A fitted model's guesses for materials that may not exist (not simulated directly):

| crystal | space group | system | method | remark | result |
|---|---|---|---|---|---|
| W$_6$SbCl$_{17}$ | No. 5 | 300 K | ML-r2SCAN+U+rVV10 | - | isotope-pure lattice thermal conductivity (LTC) 0.44 W m⁻¹ K⁻¹ |
| Mn | No. 217 | dilute Ir impurity | ML-r2SCAN | - | dissolution energy from the elemental solute -1.19 eV |
| MgAg$_3$As$_3$Se$_{10}$ | No. 15 | - | ML-r2SCAN+rVV10 | - | electron band mass 0.77 m_e |
| (102) MnBaW₂ surface | P2₁/m, monoclinic | - | ML-r2SCAN | - | E$_{vac}$ − E$_F$ 2.59 eV |
| (0001)-oriented Ti$_4$AlGaN$_2$ surface | No. 187 | - | ML-r2SCAN | - | specific surface energy 2.24 J m⁻² |
| (112)-oriented ZnCoSe$_2$ surface | No. 115 | from the bulk band edges | ML-HSE06 | - | ionisation energy 6.31 eV |
| Ag$_2$AlBO$_4$ | No. 166 | N substitutional on O | ML-r2SCAN with HSE06 band edges | further charges may be stable | ε(0/−1) − E$_v$ 1.43 eV |
| orthorhombic La$_4$O$_4$Se$_3$(110) grown on hexagonal MoSe$_2$(0001) | - | - | ML-r2SCAN+rVV10 with HSE06 band edges | - | valence band discontinuity ΔE$_v$ (positive if higher in La$_4$O$_4$Se$_3$) 0.35 eV |
| (210)-oriented RbMnBO$_3$ surface | No. 198 | - | ML-r2SCAN | - | specific surface energy 0.59 J m⁻² |
| In$_{0.3125}$Al$_{0.6875}$P/GaP$_{0.375}$Sb$_{0.625}$ interface (substrate: InP(001)) | - | - | ML-HSE06+SOC | this method failed a lab check | valence band discontinuity ΔE$_v$ (positive if higher in In$_{0.3125}$Al$_{0.6875}$P) -0.95 eV |
| cubic YMg(100) grown on cubic K$_2$PdCl$_6$(100) | - | - | ML-r2SCAN+rVV10 | this method failed a lab check | work per unit area to separate the interface into two free surfaces 2.54 J m⁻² |
| Nd$_3$Cu$_4$Pd$_2$Ge$_2$ | No. 71 | - | ML-PBEsol | - | electron-phonon resistivity at 300 K 47 μΩ·cm |